Machine-learning estimates, not calculations

Calculations on Ni2B(110) (I4/mcm) with a Ti3Al(10-10) (P63/mmc) overlayer with ML-r2SCAN+rVV10 yield a work of separation of 4.65 J/m².

With ML-r2SCAN+rVV10, we obtain for Fd-3m TiW(111) [bcc (111)] on Im-3m Ta(110) a work of separation of 4.67 J/m².

Calculations on P63/mmc AuSn(10-11) on Im-3m Cr(100) with ML-r2SCAN+rVV10 yield a work of separation of 2.71 J/m².

With ML-r2SCAN+rVV10, we obtain for Ir(111) (Fm-3m) with a TiSb2(101) (I4/mcm) overlayer a work of separation of 3.35 J/m².

With ML-r2SCAN+rVV10, we obtain for TiN(001) on HfSi2(101) (C49 structure) (remark: this method has passed no lab check, and failed one on pairs that react) a work of separation of 1.5 J/m².

With ML-r2SCAN+rVV10, we obtain for SrSn(111) (Cmcm) with a ZrN(100) (Fm-3m) overlayer a work of separation of 1.04 J/m².

With ML-r2SCAN+rVV10, we obtain for Pd(111) (Fm-3m) with a TaTe2(20-1) (C2/m) overlayer a work of separation of 1.75 J/m².

Calculations on SrMg2N2(0001) (P-3m1) with a Pr(0001) (P63/mmc) overlayer with ML-r2SCAN+rVV10 (remark: this method failed a lab check: work of separation) yield a work of separation of 1.7 J/m².

Calculations on NbIr(101) (P4/mmm) with a V3Ge(110) (Pm-3n) overlayer with ML-r2SCAN+rVV10 yield a work of separation of 4.85 J/m².

Calculations on Nd2O3(0001) (P-3m1) with a Ti5Si3(0001) (P63/mcm) overlayer with ML-r2SCAN+rVV10 (remark: this method failed a lab check: work of separation) yield a work of separation of 1.94 J/m².

With ML-r2SCAN+rVV10, we obtain for P4/nmm InBi(001) on P42/ncm AuI(001) (remark: this method failed a lab check: work of separation) a work of separation of 0.21 J/m².

With ML-r2SCAN+rVV10, we obtain for Pnma Pd3B(001) on Pnma YFeO3(100) (remark: this method failed a lab check: work of separation) a work of separation of 2.21 J/m².

With ML-r2SCAN+rVV10, we obtain for AlTi4N3(0001) (P63/mmc) with an YNi2(110) (Fd-3m) overlayer a work of separation of 4.31 J/m².

Calculations on AuSn(0001) (P63/mmc) with a Pt2Te3(0001) (R-3m) overlayer with ML-r2SCAN+rVV10 yield a work of separation of 0.92 J/m².

Calculations on Sc5Si3(10-10) (P63/mcm) with a Rh2P(100) (Fm-3m) overlayer with ML-r2SCAN+rVV10 yield a work of separation of 4.76 J/m².

Calculations on Fddd Ag2SO4(011) on F-43m TiCoSb(110) with ML-r2SCAN+rVV10 yield a work of separation of 1.86 J/m².

With ML-r2SCAN+rVV10, we obtain for LiBr(100) (Fm-3m) with a CoSi(100) (P213) overlayer (remark: this method failed a lab check: work of separation) a work of separation of 0.39 J/m².

With ML-r2SCAN+rVV10, we obtain for MoTe2(0001) (P63/mmc) with a Ni(111) (Fm-3m) overlayer (remark: this method failed a lab check: work of separation) a work of separation of 1.47 J/m².

Calculations on RbPrSe2(0001) (R-3m) with a V2B3(010) (Cmcm) overlayer with ML-r2SCAN+rVV10 (remark: this method failed a lab check: work of separation) yield a work of separation of 0.43 J/m².

Calculations on Rb2Te(110) (Fm-3m) with a RuO2(100) (P42/mnm) overlayer with ML-r2SCAN+rVV10 (remark: this method failed a lab check: work of separation) yield a work of separation of 0.81 J/m².

With ML-r2SCAN+rVV10, we obtain for Ti(0001) (P63/mmc) with a ThN(100) (Fm-3m) overlayer a work of separation of 2.96 J/m².

With ML-r2SCAN+rVV10, we obtain for R-3m PdCoO2(01-12) on I41/amd TbVO4(100) (remark: this method failed a lab check: work of separation) a work of separation of 1.15 J/m².

Calculations on a film of Na(110) on MoB2(10−14) with ML-r2SCAN+rVV10 (remark: this method has passed no lab check, and failed one on pairs that react) yield a work of separation of 1.59 J/m².

With ML-r2SCAN+rVV10, we obtain for AlTi4N3(0001) (P63/mmc) with a LaNi2(111) (Fd-3m) overlayer a work of separation of 2.94 J/m².